Estimates for ideal, clean interfaces

Task: estimate the ML-r²SCAN+rVV10 result for the Ni(111)–rutile-type OsO2(110) interface (remark: this method has passed no lab check, and failed one on pairs that react).
Answer: ideal work of separation (W_sep) 2.48 J/m2

Task: estimate the ML-r²SCAN+rVV10 result for Er(0001) [P63/mmc] on a LiTaO3(11-20) [R3c] substrate (remark: this method failed a lab check: work of separation).
Answer: separation work 2.47 J/m2

Task: estimate the ML-r²SCAN+rVV10 result for TiB2(10-12) [P6/mmm] on a Ba3P4(110) [Fdd2] substrate (remark: this method failed a lab check: work of separation).
Answer: separation work 2.33 J/m2

Q: What does ML-r²SCAN+rVV10 give for MnIr(101) [P4/mmm] on a TiS2(0001) [P-3m1] substrate (remark: this method failed a lab check: work of separation)?
A: The separation work is 1.71 J/m2.

Task: estimate the ML-r²SCAN+rVV10 result for MoB(001) [I41/amd] on a NaRhO2(10-14) [R-3m] substrate (remark: this method failed a lab check: work of separation).
Answer: separation work 2.66 J/m2

Task: estimate the ML-r²SCAN+rVV10 result for PrMg2(111) [Fd-3m] on an Ag3Sn(100) [Pmmn] substrate.
Answer: separation work 1.98 J/m2

Q: What does ML-r²SCAN+rVV10 give for P6422 TaSi2(0001) on R-3m RbHoSe2(10-14) (remark: this method failed a lab check: work of separation)?
A: The separation work is 1.02 J/m2.

Q: What does ML-r²SCAN+rVV10 give for FePt(001) [P4/mmm] on a Mo2B(211) [I4/mcm] substrate?
A: The separation work is 5.08 J/m2.

Task: estimate the ML-r²SCAN+rVV10 result for Sn(110) [I41/amd] on a TiRe(110) [Pm-3m] substrate.
Answer: separation work 3.29 J/m2

Task: estimate the ML-r²SCAN+rVV10 result for TiAl3(001) [I4/mmm] on a CuCrO2(1-102) [R-3m] substrate (remark: this method failed a lab check: work of separation).
Answer: separation work 1.96 J/m2

Task: estimate the ML-r²SCAN+rVV10 result for P4/mmm NbIr(101) on P4/nmm PbBrF(001) (remark: this method failed a lab check: work of separation).
Answer: separation work 0.9 J/m2

Q: What does ML-r²SCAN+rVV10 give for Pm-3m BaZrO3(110) on Fm-3m Li2S(110)?
A: The separation work is 1.23 J/m2.

Q: What does ML-r²SCAN+rVV10 give for In(001) [I4/mmm] on a HfZrO4(110) [P-1] [baddeleyite (110)] substrate (remark: this method failed a lab check: work of separation)?
A: The separation work is 0.79 J/m2.

Task: estimate the ML-r²SCAN+rVV10 result for CsPbCl3(110) [Pm-3m] on a LaAsTe(001) [Pnma] substrate.
Answer: separation work 0.68 J/m2

Task: estimate the ML-r²SCAN+rVV10 result for Pt2Si(112) [I4/mmm] on a Be(0001) [P63/mmc] substrate.
Answer: separation work 3.23 J/m2

Task: estimate the ML-r²SCAN+rVV10 result for CsH(110) [Fm-3m] on a Sr2Ta2O7(010) [Cmcm] substrate.
Answer: separation work 0.61 J/m2